1. orthorhombic cesium difluorophosphate (CsPO<sub>2</sub>F<sub>2</sub>) [Pnma]: ML-r²SCAN shifted to the HSE06 gap birefringence Δn at 589 nm 0.04
2. monoclinic Rb<sub>3</sub>YP<sub>2</sub>S<sub>8</sub> [P2<sub>1</sub>]: ML-r²SCAN+rVV10 and r²SCAN elastic modulus c<sub>66</sub> 10 GPa
3. rhombohedral PbGe<sub>2</sub>Cl<sub>6</sub> [R-3m]: ML-HSE06 estimated E<sub>gap</sub> with SO coupling 3.4 eV
4. LaIrSi-type BaPtAs, neutral As vacancy (VAs), at the As-rich extreme: ML-r²SCAN+rVV10 total moment difference (final − initial) 0.0 Bohr magnetons
5. Ag11HoSi [C2/m, No. 12]: ML-r2SCAN Fermi-level density of states 0.31 per eV per atom
6. V4CrAl3 [Pmmm]: ML-r2SCAN plasmonic FOM (−Re ε/Im ε) at 633 nm 0.0
7. cubic Ba<sub>2</sub>Sr<sub>4</sub>V<sub>3</sub>Br<sub>3</sub>O<sub>12</sub> [P-43m]: ML-r2SCAN estimated smallest direct gap 3.7 eV
8. orthorhombic PdO(SeO<sub>3</sub>) [Ima2]: ML-r2SCAN elastic anisotropy (universal index) 4